Surrogate-model predictions

ML-r2SCAN+rVV10 run on P63/mcm Hf5Al3N(10-11) on Fm-3m CoSi2(111) finished: work of separation = 3.1 J/m²
ML-r2SCAN+rVV10 run on body-centered cubic Na(111) deposited on trigonal CaO2H2(0001) (remark: this method failed a lab check: work of separation) finished: work of separation = 0.5 J/m²
ML-r2SCAN+rVV10 run on orthorhombic CaZrO3(100) deposited on cubic GaP(110) finished: work of separation = 1.3 J/m²
ML-r2SCAN+rVV10 run on H-phase Ti2AlN(0001) deposited on orthorhombic CaTi2O4(010) finished: work of separation = 4.1 J/m²
ML-r2SCAN+rVV10 run on cubic SrHg(100) deposited on monoclinic CoGe(001) finished: work of separation = 2.3 J/m²
ML-r2SCAN+rVV10 run on Fm-3m InTe(111) on P4/nmm WO3(001) (remark: this method failed a lab check: work of separation) finished: work of separation = 0.7 J/m²
ML-r2SCAN+rVV10 run on tetragonal Ti2N(111) deposited on D0a Cu3Al(100) finished: work of separation = 3.3 J/m²
ML-r2SCAN+rVV10 run on orthorhombic BiNbO4(010) deposited on hexagonal K3As(0001) finished: work of separation = 1.5 J/m²
ML-r2SCAN+rVV10 run on cubic PdCu3(110) deposited on rhombohedral B6P(10-11) (remark: this method failed a lab check: work of separation) finished: work of separation = 3.4 J/m²
ML-r2SCAN+rVV10 run on cubic Co2MnGa(110) deposited on face-centered cubic Au(111) finished: work of separation = 3 J/m²
ML-r2SCAN+rVV10 run on Pm-3m LaMg(110) on I41/amd BaCu2O2(001) (remark: this method failed a lab check: work of separation) finished: work of separation = 2.1 J/m²
ML-r2SCAN+rVV10 run on CdI2-type PdTe2(0001) deposited on tetragonal WSi2(110) finished: work of separation = 1.5 J/m²
ML-r2SCAN+rVV10 run on P63/mmc NiSb(10-10) on I41md NbP(001) finished: work of separation = 2.6 J/m²
ML-r2SCAN+rVV10 run on P63/mmc Hf2S(0001) on R-3m Bi2GeTe4(0001) (remark: this method failed a lab check: work of separation) finished: work of separation = 2.1 J/m²
ML-r2SCAN+rVV10 run on cubic ScPt3(110) deposited on mullite-type Bi2Al4O9(010) (remark: this method failed a lab check: work of separation) finished: work of separation = 1.4 J/m²
ML-r2SCAN+rVV10 run on P6222 NbGe2(10-10) on Im-3m Nb(110) finished: work of separation = 3.6 J/m²
ML-r2SCAN+rVV10 run on monoclinic As2Se3(010) deposited on cubic NbRuSb(110) finished: work of separation = 1.3 J/m²
ML-r2SCAN+rVV10 run on tetragonal WO3(001) deposited on orthorhombic CoAsS(010) finished: work of separation = 0.9 J/m²
ML-r2SCAN+rVV10 run on cubic CdSe(110) deposited on hexagonal GaN(10-10) finished: work of separation = 0.7 J/m²
ML-r2SCAN+rVV10 run on bct In(001) deposited on hexagonal Ru7B3(10-10) finished: work of separation = 2.8 J/m²
ML-r2SCAN+rVV10 run on stannite-type Cu2CdGeTe4(001) deposited on cubic CsBr(110) finished: work of separation = 0.4 J/m²
ML-r2SCAN+rVV10 run on bcc Cs(111) deposited on rhombohedral RbLaS2(0001) (remark: this method failed a lab check: work of separation) finished: work of separation = 0.5 J/m²
ML-r2SCAN+rVV10 run on tetragonal Mo2N(100) deposited on face-centered cubic Au(111) finished: work of separation = 2.6 J/m²
ML-r2SCAN+rVV10 run on hexagonal CdSe(0001)A deposited on cubic Mg2Sn(111) finished: work of separation = 0.8 J/m²